Estimated by a model fitted to DFT

{"compound": "4H-SiC", "space_group": "P63mc", "system": "Mg on Si's site next to Si on C's site", "method": "ML-estimated HSE06", "remark": "shallow levels aren't counted", "ε(-1/-2) − E_V [eV]": 2.17}
{"compound": "α-Al2O3", "system": "nearest-neighbour configuration of the Li_i defect and an interstitial Na atom", "method": "ML-estimated HSE06", "remark": "shallow levels aren't counted", "+2/0 level, VBM-referenced [eV]": 6.81}
{"compound": "rutile TiO2", "space_group": "P42/mnm", "system": "Al on Ti's site next to interstitial F", "method": "ML-estimated HSE06", "remark": "shallow levels aren't counted", "transition level above valence band (0/-2) [eV]": 0.86}
{"compound": "2H-AlN", "system": "O_N-Y_Al pair", "method": "ML-HSE06", "remark": "shallow levels aren't counted", "transition level above valence band (0/-1) [eV]": 4.95}
{"compound": "polar orthorhombic HfO2", "system": "substitutional Sc on the Hf site paired with N substituting for O at nearest-neighbour distance", "method": "ML-predicted HSE06", "remark": "shallow levels aren't counted", "+4/+3 level, VBM-referenced [eV]": 1.22}